Output of a DFT surrogate for known or invented materials (not simulated directly):

With ML-HSE06 + spin-orbit coupling, we obtain for the interface of Zn0.3125Cd0.6875Se with Al0.75Ga0.25Sb, (001) orientation, at the in-plane lattice constant of In0.75Al0.25As a predicted first layer's gap of 1.53 eV. With ML-r2SCAN+rVV10, we obtain for WMo2Se2O4 in P-6m2 a hole mass (in the ab plane) of 0.64 m_e. With ML-r2SCAN+rVV10 with HSE06 band edges, we obtain for the point defect Zn(In) in AgZnInS3 in Cm (in the growth that favours it most) (remark: further charges may be stable) a formation energy with Fermi level at valence band top (charge 0) of 0.71 eV. Calculations on K2In2RuO6 in C2/m with ML-r²SCAN yield an elastic constant (C44) of 28.0 GPa. With ML-r2SCAN+rVV10, we obtain for ZnIrBr6 in I4/mmm a highest plasma frequency of 1.87 eV. Calculations on InGe2AsRhS4 in P213 with ML-r²SCAN yield a largest longitudinal g of 28 mV m/N. Calculations on Sc2CrO6 in C2/c with ML-r²SCAN yield a Young's modulus of 96 GPa. With ML-r2SCAN+rVV10, we obtain for ZnAl2P2S in Pmn21 a cohesive energy of 4.03 eV/atom. With ML-r2SCANh, we obtain for LiBiCu23As7S32 in P-42m a net moment of 0.000 μB/atom. Calculations on Pd2MnSi in Cmcm with ML-r²SCAN yield a spin polarisation of current of 38 %. With ML-DD-RSH-CAM, we obtain for Pd on Ga's site in RuGa2 in Fddd (remark: further charges may be stable) a transition level below conduction band (+1/0) of 0.51 eV. With ML-r2SCAN+rVV10, we obtain for Mo7WS4O12 in P-6m2 an elastic constant (C12) of 95 GPa.